Surrogate-model predictions

ML-predicted r2SCAN+rVV10 predicts that tetragonal BaSrTi2O6(110) [perovskite (100)] covered by cubic TlBr(100) has a W_sep of 0.49 J/m².
ML-predicted r2SCAN+rVV10 predicts that P63/mcm Zr5Al3C(10-10) on R-3m RbNdSe2(10-11) (remark: this method failed a lab check: work of separation) has a W_sep of 1.1 J/m².
ML-predicted r2SCAN+rVV10 gives Pm-3m FeCo(110) on Pnnm CrB4(001) a W_sep of 4.88 J/m².
ML-predicted r2SCAN+rVV10 predicts that cubic NaCl(110) covered by cubic PaN(100) (remark: this method failed a lab check: work of separation) has a W_sep of 0.62 J/m².
ML-predicted r2SCAN+rVV10 predicts that cubic Ba2MgWO6(110) covered by cubic NaCl(100) has a W_sep of 0.51 J/m².
ML-predicted r2SCAN+rVV10 predicts that hexagonal BeO(10-10) covered by cubic TiRe(110) (remark: this method failed a lab check: work of separation) has a W_sep of 1.75 J/m².
ML-predicted r2SCAN+rVV10 gives orthorhombic Ni2Ge(001) covered by cubic YRh2(111) a W_sep of 3.55 J/m².
ML-predicted r2SCAN+rVV10 predicts that trigonal CaI2(0001) covered by orthorhombic Ba3P4(010) has a W_sep of 0.25 J/m².